Estimates from a network trained on simulations for materials that may not exist:

Ba9SbIrS2Cl5 (space group No. 156)
functional: ML-r2SCAN+rVV10
energy of formation: -2.03 eV per atom

Sc5Pt2Au2 (space group No. 64)
functional: ML-r²SCAN
plasma frequency: 2.22 eV

K2TcCl6 (space group No. 225)
functional: ML-r2SCAN+rVV10
mean electron mass: 1.89 electron masses

Sr0.5Pb0.5Sn0.75Ti0.25O3–KTaO3 heterointerface, coherently strained to (001)-oriented LaSc0.25In0.75O3
functional: an ML model of a dielectric-dependent hybrid + SOC
remark: this method failed a lab check
electron barrier from the first layer into the second: -0.86 eV

C3H5N2O4PZn (space group P21/c)
functional: ML-r2SCAN+rVV10
energy of formation: -0.90 eV per atom

PbFeO3 (space group No. 221)
functional: ML-r2SCANh
static permittivity: 92

La4Rh2Ag (space group Cc), (201) surface
functional: ML-RPBE
adsorption energy of H by RPBE: -0.63 eV

monolayer TiS3 supported on Cu(111)
functional: ML-r2SCAN+rVV10
unrelaxed work of separation: 1.35 J/m²

Y4As3 (space group R-3m), (0001) surface
functional: ML-r2SCAN+D4
work function: 3.82 eV

Ni(111) on VSi-ended V3Si(001) (A15 structure)
functional: ML-r2SCAN+rVV10
remark: this method failed a lab check
work of separation: 4.65 J/m²

Mg2Si25 (space group No. 88)
functional: ML-r²SCAN
predicted band gap: 0.20 eV

TiIn6Fe6Au (space group No. 123)
functional: ML-r²SCAN
plasma frequency: 3.36 eV